Ge17.9Si13.5La2.4O66.3 glass | ML-r²SCAN (remark: a learned potential made the glass) | static dielectric constant: 5.95